| compound | space group | functional | bulk modulus [GPa] |
|---|---|---|---|
| monoclinic ZrMo6O20 | C2/m, #12 | ML-r2SCAN | 44.1 |
| Ta11Ti3Ga3Au2C9 | P1 | ML-r2SCAN | 220 |
| monoclinic CsSrH3 | C2/c, #15 | ML-r2SCAN | 17.5 |
| HfNi5P2 | Immm | ML-r2SCAN+rVV10 | 217 |